* tetragonal Al$_{13}$Hf$_2$NaSiTa$_2$ in No. 129: ML-PBEsol bulk modulus 97 GPa
* orthorhombic C$_{36}$GeMg$_3$Si$_{35}$ in No. 52: ML-r²SCAN mean linear thermal expansion at 300 K 3.0 ppm/K
* cubic Be$_8$SSe$_7$ in No. 216, Be-site Li (Li$_\text{Be}$), in the growth that favours it most: ML-r2SCAN with HSE06 band edges (remark: further charges may be stable) formation energy with Fermi level in mid gap 0.02 eV
* rhombohedral Na$_4$O$_8$Sc$_3$V in No. 166: ML-r2SCAN+U mean electron effective mass 7.7 electron masses
* Hg0.4375Cd0.5625S/Si0.1875Ge0.6875Sn0.125 on InP(001): ML-HSE06 + SOC (remark: this method failed a lab check) hole barrier from the first layer into the second -1.40 eV
* hexagonal BaHgTe in No. 194: ML-HSE06 predicted band gap 1.03 eV
* orthorhombic AgAs$_2$LiSe$_2$Zn$_4$ in No. 59, neutral vacancy on the Se sublattice (V$_\text{Se}$), Se-rich: ML-HSE06 formation energy 3.10 eV
* Cu$_3$Au(111) coating on X2 oxyorthosilicate-structured Y$_2$SiO$_5$(−111): ML-r2SCAN+rVV10 (remark: this method failed a lab check) work of separation 0.97 J/m²
* a-Se-Ge-S-Si (28 at.% Ge, 24 at.% S and 17 at.% Si, balance Se): ML-r2SCAN+rVV10 (remark: a learned potential made the glass) density 3.52 g/cm³
* C22H22AuN8O6Ge2 in P-1, triclinic: ML-r2SCAN+rVV10 shear modulus 5.7 GPa
* monoclinic BaNaO$_7$ScSi$_2$ in No. 11: ML-r2SCANh static dielectric constant 10.9
* monoclinic GePd$_4$Pt$_3$Se$_{16}$ in No. 10: ML-r2SCAN+rVV10 shear modulus 28.1 GPa
* tetragonal Ba$_2$BiO$_6$Sr in No. 129: ML-r²SCAN formation energy -2.15 eV per atom
* orthorhombic Al$_4$CO$_4$(010) with an orthorhombic W$_2$C(101) overlayer: ML-r2SCAN+rVV10 (remark: this method failed a lab check) work of separation 1.98 J/m²
* C15 PrMg$_2$(110)/orthorhombic BeSiN$_2$(010) interface: ML-r2SCAN+rVV10 with HSE06 band edges (remark: this method failed a lab check; 4f levels left out) electron barrier 3.18 eV
* GdPu2P2 in I4/mmm: ML-r²SCAN resistivity at 300 K 71 μΩ cm
* SnS monolayer contacted by Tl(10-10): ML-r2SCAN+rVV10 unrelaxed work of separation 0.45 J/m²
* monoclinic Al$_2$Ge$_3$La$_2$ in No. 12, (10-1) slab: ML-r²SCAN surface energy 0.76 J/m²
* cubic Br$_6$EuFr$_2$K in No. 225, vacancy on the Br sublattice (V$_\text{Br}$): ML-r2SCAN+rVV10 with HSE06 band edges (remark: further charges may be stable) transition level above valence band (0/-1) 2.42 eV
* TiCoB in P-62m: ML-r²SCAN formation energy -0.67 eV per atom
* monoclinic Cd$_8$Mg$_3$Se$_{12}$Zn in No. 9, vacancy on the Se sublattice (V$_\text{Se}$): ML-HSE06 (remark: further charges may be stable) transition level above valence band (+1/0) 1.26 eV
* two-layer GeVSe$_4$: ML-r2SCAN+rVV10 (remark: this method failed a lab check) work of separation 0.322 J/m²
* AgNbO$_3$/KTaO$_3$ heterostructure on Ba$_{0.5}$Sr$_{0.5}$Zr$_{0.25}$Sn$_{0.75}$O$_3$(001): an ML model of a dielectric-dependent hybrid + SOC (remark: this method failed a lab check) electron barrier from the first layer into the second 0.66 eV
* a-Se-S-Ge-P (26 at.% S, 8 at.% Ge and 5 at.% P, balance Se): ML-r2SCAN+rVV10 (remark: a learned potential made the glass) Young's modulus 11.4 GPa